Estimated by a model fitted to DFT

monoclinic HfO2 (P21/c), interstitial nickel beside calcium at a hafnium site by ML-HSE06 (remark: shallow levels aren't counted) => transition level above valence band (0/-1) 2.77 eV